Estimates for ideal, clean interfaces

Compound  Theory  Remark  Result
Cmcm ZrTe5(010)/I4/mmm Y2BiO2(101) interface  ML-predicted r2SCAN+rVV10  -  work of separation (WoS) 0.82 J/m²
Pm-3m BaSnO3(110)/P4/nmm CaHI(001) interface  ML-predicted r2SCAN+rVV10  -  work of separation (WoS) 0.32 J/m²
Cmcm V2B3(010)/I4_1/amd Mo2N(001) interface  ML-predicted r2SCAN+rVV10  -  work of separation (WoS) 6.42 J/m²
CoAl(110)/Y2O3(110)  ML-predicted r2SCAN+rVV10  this method failed a lab check: a work of adhesion's change between two substrates  interfacial cleavage energy 1.78 J/m²
Fm-3m TbAs(100) on I-42m Cu2CdSnTe4(001)  ML-predicted r2SCAN+rVV10  this method failed a lab check: work of separation  work of separation (WoS) 0.67 J/m²
P-3m1 ZrTe2(0001)/Pm-3m LaPb3(110) interface  ML-predicted r2SCAN+rVV10  -  work of separation (WoS) 0.84 J/m²
P2_1/c Pt5Se4(001)/Immm Nb3B4(001) interface  ML-predicted r2SCAN+rVV10  -  work of separation (WoS) 3.02 J/m²
Pm-3n V3Sb(100) on Pnma PtSi(100)  ML-predicted r2SCAN+rVV10  -  work of separation (WoS) 3.36 J/m²
I4/mmm In(101)/P-3m1 Tm2O2S(0001) interface  ML-predicted r2SCAN+rVV10  this method failed a lab check: work of separation  work of separation (WoS) 0.87 J/m²
Pnma PdGe(101)/I4/mmm Ba2ZrS4(001) interface  ML-predicted r2SCAN+rVV10  this method failed a lab check: work of separation  work of separation (WoS) 0.91 J/m²
Pm-3m VTc(111)/C2/c LuNbO4(010) interface  ML-predicted r2SCAN+rVV10  this method failed a lab check: work of separation  work of separation (WoS) 1.56 J/m²
Pm-3m SrMg(111)/F-43m AlAs(110) interface  ML-predicted r2SCAN+rVV10  this method failed a lab check: work of separation  work of separation (WoS) 1.29 J/m²
Ti(0001) on TiO2(001) (brookite structure)  ML-predicted r2SCAN+rVV10  this method failed a lab check: a work of adhesion's change between two substrates  interfacial cleavage energy 3.55 J/m²
Fd-3m Bi2Ir2O7(110)/Fm-3m HfO2(110) interface  ML-predicted r2SCAN+rVV10  this method failed a lab check: work of separation  work of separation (WoS) 3.38 J/m²
R-3c CaCO3(10-14)/Pna2_1 MgGeN2(010) interface  ML-predicted r2SCAN+rVV10  -  work of separation (WoS) 0.97 J/m²
Fm-3m KH(100)/P4_32_12 Cu2S(101) interface  ML-predicted r2SCAN+rVV10  -  work of separation (WoS) 0.73 J/m²
P63/mmc Pm(0001) on Fd-3m Si(100)  ML-predicted r2SCAN+rVV10  this method failed a lab check: work of separation  work of separation (WoS) 2.82 J/m²
I4/mcm CoSn2(101)/P6_3/mmc Er(0001) interface  ML-predicted r2SCAN+rVV10  -  work of separation (WoS) 2.8 J/m²
Fm-3m Co2MnGa(100) on Pbca ZnSb(010)  ML-predicted r2SCAN+rVV10  this method failed a lab check: work of separation  work of separation (WoS) 2.49 J/m²
P4/mmm Sr2Nb5O9(001) on P-6m2 WC(11-20)  ML-predicted r2SCAN+rVV10  -  work of separation (WoS) 2.04 J/m²
P-6m2 MoP(0001)/P4/nmm ThOS(001) interface  ML-predicted r2SCAN+rVV10  this method failed a lab check: work of separation  work of separation (WoS) 2.6 J/m²
P6_3/mmc Ti2InN(0001)/P-4m2 AlGaAs2(100) [zincblende (110)] interface  ML-predicted r2SCAN+rVV10  this method failed a lab check: work of separation  work of separation (WoS) 2.96 J/m²
I4/mmm NbPd3(101)/Imma BaAg2(011) interface  ML-predicted r2SCAN+rVV10  -  work of separation (WoS) 2.3 J/m²
P4/nmm PrOI(001) on P213 OsSi(100)  ML-predicted r2SCAN+rVV10  -  work of separation (WoS) 0.59 J/m²
P-6m2 MoC(10-10)/Pnnm CrB4(100) interface  ML-predicted r2SCAN+rVV10  -  work of separation (WoS) 5.47 J/m²
Pm-3m HfRu(110)/Pnma Mg2SiO4(010) interface  ML-predicted r2SCAN+rVV10  this method failed a lab check: work of separation  work of separation (WoS) 1.97 J/m²
Pnma Ni2Ge(100)/Pnma MoO3(100) interface  ML-predicted r2SCAN+rVV10  this method failed a lab check: work of separation  work of separation (WoS) 1.22 J/m²
Cmcm HfTe5(021)/P-4m2 HgCdTe2(100) [zincblende (110)] interface  ML-predicted r2SCAN+rVV10  this method failed a lab check: work of separation  work of separation (WoS) 0.21 J/m²
P6/mmm YCo5(11-21)/P6/mmm NbB2(10-11) interface  ML-predicted r2SCAN+rVV10  -  work of separation (WoS) 3.89 J/m²
C2/m TiO(201) on Fm-3m NaCl(100)  ML-predicted r2SCAN+rVV10  this method failed a lab check: work of separation  work of separation (WoS) 0.71 J/m²
Fm-3m NaI(100)/P4/nmm BiOF(001) interface  ML-predicted r2SCAN+rVV10  -  work of separation (WoS) 0.36 J/m²
I4_1md NbP(001)/R3m NiS(11-20) interface  ML-predicted r2SCAN+rVV10  -  work of separation (WoS) 3.22 J/m²